{"compound": "La4ZrSi5", "space_group": "I4/mmm", "method": "ML-r2SCAN+rVV10", "reflectivity at 633 nm [%]": 49.3}
{"compound": "Ba3Pt8Cu", "space_group": "R3m", "method": "ML-r²SCAN", "reflectivity at 633 nm [%]": 55.1}
{"compound": "Y4Ni2Pd5", "space_group": "P2/m", "method": "ML-r²SCAN", "reflectivity at 633 nm [%]": 51.8}
{"compound": "NbPt12Sn3", "space_group": "P4/mmm", "method": "ML-r²SCAN", "reflectivity at 633 nm [%]": 59.0}
{"compound": "Ba2RhGe2", "space_group": "C2/m", "method": "ML-r²SCAN", "reflectivity at 633 nm [%]": 44.3}
{"compound": "V4RhZn3", "space_group": "P4/mmm", "method": "ML-r²SCAN", "reflectivity at 633 nm [%]": 58.0}
{"compound": "Hf4Mn2CrGa7", "space_group": "P4_2/mnm", "method": "ML-r²SCAN", "reflectivity at 633 nm [%]": 52.9}
{"compound": "SrPdGa2", "space_group": "Cmcm", "method": "ML-r²SCAN", "reflectivity at 633 nm [%]": 61.4}
{"compound": "ScCr2Si2", "space_group": "Cc", "method": "ML-r²SCAN", "reflectivity at 633 nm [%]": 51.2}
{"compound": "In8Zn2Mn", "space_group": "C2/m", "method": "ML-r²SCAN", "reflectivity at 633 nm [%]": 80.9}
{"compound": "SrAgIn", "space_group": "Imm2", "method": "ML-r²SCAN", "reflectivity at 633 nm [%]": 62.4}
{"compound": "TiAgGa", "space_group": "Amm2", "method": "ML-r²SCAN", "reflectivity at 633 nm [%]": 54.8}